Properties predicted by machine learning for possibly hypothetical materials (not simulated directly):

Compound	Theory	Specific mass [g/cm3]
amorphous germanium-silicon-arsenic-tellurium (32 at.% Ge, 13 at.% Si, 22 at.% As and 33 at.% Te)	an ML model of a learned potential	4.84
amorphous Si70Y20Sc10 oxynitride with 21% N	an ML model of a learned potential	3.19
a-Si0.83Y0.17O1.641N0.182	an ML model of a learned potential	2.79
a-Si<sub>15.7</sub>Al<sub>13.9</sub>Ta<sub>5.2</sub>O<sub>65.2</sub>	an ML model of a learned potential	3.23
a-Sc<sub>16.3</sub>Al<sub>10.8</sub>Si<sub>10.1</sub>Y<sub>1.5</sub>O<sub>57.6</sub>N<sub>3.7</sub>	an ML model of a learned potential	3.26
a-Si0.52Y0.26Sr0.22O0.967N0.455	an ML model of a learned potential	3.85
amorphous Si43Mg43Sr14 oxynitride with 21% N	an ML model of a learned potential	3.10
a-Si<sub>28.8</sub>La<sub>6.8</sub>O<sub>58</sub>N<sub>6.4</sub>	an ML model of a learned potential	3.15
amorphous Se oxynitride with 17% N	an ML model of a learned potential	3.77
a-Al<sub>23.5</sub>Si<sub>15</sub>O<sub>54.1</sub>N<sub>7.4</sub>	an ML model of a learned potential	2.71
a-Si<sub>25.9</sub>Ca<sub>15.9</sub>O<sub>39.6</sub>N<sub>18.6</sub>	an ML model of a learned potential	2.99
a-Si<sub>17.9</sub>Sr<sub>16.4</sub>Ta<sub>3.8</sub>O<sub>61.8</sub>	an ML model of a learned potential	3.99